Machine-learning estimates, not calculations

Within surrogate r2SCAN+rVV10, the tetragonal MnAl(201)/rhombohedral Bi2Te3(0001) interface (remark: this method failed a lab check: work of separation) is found to have a work of separation of 1.2 J/m^2.

P21/c MoO2(10-1) on Fm-3m Cu(111) was studied in surrogate r2SCAN+rVV10, where its work of separation equals 1.3 J/m^2.

the L12 ThRh3(111)/fcc Al(110) interface was studied in surrogate r2SCAN+rVV10, where its work of separation equals 3.6 J/m^2.

Within surrogate r2SCAN+rVV10, the Heusler Co2FeSi(110)/cubic RuAl(110) interface is found to have a work of separation of 4.5 J/m^2.

Fd-3m Co3O4(110) on Pnma LaLuO3(100) was studied in surrogate r2SCAN+rVV10, where its work of separation equals 2.6 J/m^2.

C2/m Ti8Se3(001) on R-3m PtCoO2(01-12) was studied in surrogate r2SCAN+rVV10, where its work of separation equals 3.5 J/m^2.

Within surrogate r2SCAN+rVV10, the hexagonal Pt2B(10-10)/cubic CaSe(100) interface (remark: this method failed a lab check: work of separation) is found to have a work of separation of 1 J/m^2.

the perovskite YScO3(110)/rhombohedral Bi2Te2S(0001) interface was studied in surrogate r2SCAN+rVV10, where its work of separation equals 0.4 J/m^2.

Within surrogate r2SCAN+rVV10, the cubic MnO(100)/rhombohedral KLaTe2(01-12) interface is found to have a work of separation of 0.4 J/m^2.

the antifluorite Na2O(110)/PbFCl-type NdSF(001) interface was studied in surrogate r2SCAN+rVV10, where its work of separation equals 0.8 J/m^2.

Within surrogate r2SCAN+rVV10, the rhombohedral PdCoO2(0001)/C15 YNi2(111) interface is found to have a work of separation of 5 J/m^2.

Within surrogate r2SCAN+rVV10, the rhombohedral YOF(0001)/monoclinic MnPS3(001) interface is found to have a work of separation of 0.3 J/m^2.

the orthorhombic SrSn(001)/hexagonal K3As(0001) interface was studied in surrogate r2SCAN+rVV10 (remark: this method failed a lab check: work of separation), where its work of separation equals 0.4 J/m^2.

Within surrogate r2SCAN+rVV10, R-3m Sb(0001) on P63/mmc Hf(0001) is found to have a work of separation of 1.9 J/m^2.

Within surrogate r2SCAN+rVV10, the fcc Pb(110)/orthorhombic Sr2In2O5(100) interface (remark: this method failed a lab check: work of separation) is found to have a work of separation of 2 J/m^2.

Within surrogate r2SCAN+rVV10, the fergusonite PrNbO4(22-1)/orthorhombic Ag3AsS4(010) interface is found to have a work of separation of 0.7 J/m^2.